Calculated results with some random noise added

HfSiO4 (hafnium(IV) silicate) in I4_1/amd, phosphorus-for-silicon substitution adjacent to an aluminum-for-silicon substitution; approximate DFT-HSE06 (remark: Al_Si–P_Si(-2) has rearranged away from the named sites); E_c − ε(0/2−) 1.74 eV